Estimates, from a fitted model

Each compound, then its ML-estimated mean atomic volume [Å³]
EuTl3Cu2B: 20.1
NaEuPO4F: 12.32
RbNdSiO4: 14.91
Cd3P2H16O16: 9.40
K4CrO5: 18.29
K2MoBr5O: 29.4
F9H7I2W: 14.55
Cs13Nb2Ga6As10 (P-1): 35.4
Cd4.85Ba0.15B3O9F: 12.12
Na2Si3FeSe8: 25.4
Ba3AlS4RuBr4: 28.3
Ge0.04Sb0.96: 30.1
CaMg1.96Mn0.04As2: 23.4
CuAlTe1.8Pt0.2: 25.5
LiSrPb2 (Cmcm): 28.6
HCBrO2: 15.46
K2NdAs2S7: 26.6
Yb3Ga0.99In0.01Se4: 24.8
RbTbBr4: 35.7
Ag2Be3Cd2Cl1.2F10.8: 13.89
NdAl3Sr2O8 (Pn-3m): 14.07
TlGe2Sb3O12: 14.25
Li3CsMoO5: 14.24
Mg(DySe2)2 spinel: 27.5